Machine-learning estimates, not calculations

- monoclinic HfO2, Ba substituting for Hf next to the Be_Hf substitutional defect: ML-HSE06 binding energy of the -3 complex 1.46 eV
- HfZrO4 in Pc, Al_Hf-Sr_Hf complex, an ordered alloy: surrogate HSE06 stabilization energy of the pair in Al_Hf(-1) + Sr_Hf(-2) → Al_Hf–Sr_Hf(-3) 0.09 eV